ML estimates for possibly hypothetical materials.

[ML-RPBE] tetragonal VIn2 (110) surface (I4/mcm): energy of hydrogen adsorption with the revised Perdew–Burke–Ernzerhof (RPBE) functional = -0.30 eV
[ML-HSE] C7H9Br4Ni2NO (P-1), (1-11) surface, from the bulk band edges: ionisation energy = 6.85 eV
[an ML model of the study of adsorption in HSE06 (starting from r²SCAN's structures)] triclinic K2RbCu3TeAs (001) surface (P-1): hybrid-DFT (HSE06) adsorption energy for *O = 1.07 eV
[ML-r²SCAN with HSE06's shift] a-La2O3–Al2O3–SiO2 (37.7 mol% La2O3, 26.2 mol% Al2O3, 36.1 mol% SiO2) (remark: a learned potential made the glass; this method failed a lab check): predicted Tauc gap = 6.00 eV
[ML-r²SCAN] monoclinic Ni7PdSe16 (C2/m): B0 = 51.9 GPa
[an ML model of the study of adsorption in HSE06 (starting from r²SCAN's structures)] Ti28Au12Si2N21 (P-1), (001) surface: energy of adsorption of HCOO from the Heyd–Scuseria–Ernzerhof (HSE06) functional = -1.23 eV
[ML-r²SCAN+rVV10] orthorhombic SrRhBi2 (112) surface (Cmcm): E_surf = 0.69 J/m²
[ML-r²SCAN] hexagonal LaRh3PtB (P6/mmm), interchange of one La atom and one Rh atom, charge: 0: energy cost of swapping two nearby atoms = 4.08 eV
[ML-r²SCAN] amorphous ZrO2/crystalline CuPt interface (remark: a learned potential made the glass; this method failed a lab check): effective work function = 4.92 eV
[ML-r²SCAN] cubic Au (Fm-3m), dilute Ti dopant: enthalpy of dissolution of the solute from its elemental form = -1.16 eV
[ML-GGA-PBEsol] U2BC (R3m): resistivity ρ at 300 K = 61 μΩ-cm
[ML-r²SCAN+rVV10] a-SiO2–WO3–TiO2–ZrO2 (61 mol% SiO2, 19 mol% WO3, 11 mol% TiO2, 9 mol% ZrO2) (remark: a learned potential made the glass): gravimetric density = 3.34 g/cm^3